Predictions of a model fitted to DFT

formula	symmetry	theory	strongest infrared line wavenumber [cm^-1]
triclinic Si3Ge4TeS4	P-1, #2	ML-r²SCAN+rVV10 and PBEsol	413